These calculated values have been blurred a little, so none is exact.

We consider Hf on In's site next to Mg on Zn's site in InGaZnO4 (P2/m, an ordered alloy), for which the approximate HSE06 hybrid DFT binding energy (neutral pair from neutral constituents, energy released on pairing) is about 0.08 eV.
The approximate PBE0 value of the binding energy ((S_O-S_O)^{+8} formed from S_O^{+4} + S_O^{+4}, energy released on pairing) for the S_O–S_O pair in monoclinic HfO2 (remark: the host may rearrange around S_O–S_O(+8); S_O–S_O(+8) may not be converged; a level of S_O–S_O may be missing) is about -1.4 eV.
Evaluating the vacancy formation energy for Mg migration by the vacancy mechanism in Ni (Fm-3m, fcc, on Ni's site, paired with a vacancy of Ni) with approximate r2SCAN meta-GGA gives 1.64 eV.
What does approximate r2SCAN meta-GGA give for the binding energy ((B_Si-Mg_Si)^{0} formed from B_Si^{0} + Mg_Si^{0}, energy released on pairing) of the B_Si–Mg_Si pair in alpha-quartz SiO2 (remark: the host may rearrange around Mg_Si(0))? 2.4 eV.
As for the N_Se–v_Se pair in cubic ZnSe, the binding energy (neutral pair from neutral constituents, energy released on pairing) with approximate HSE06 hybrid DFT comes out at about 1.75 eV.
Checked the approximate r2SCAN meta-GGA vacancy formation energy for migration of the In_Ir–v_Ir pair in fcc Ir and got 1.7 eV.
Applied to a hexagonal BN(0001)/ZnSiO3(110) heterostructure, approximate r2SCAN+rVV10 with HSE06 band edges gives the valence band offset (BN relative to ZnSiO3) as 2.87 eV.
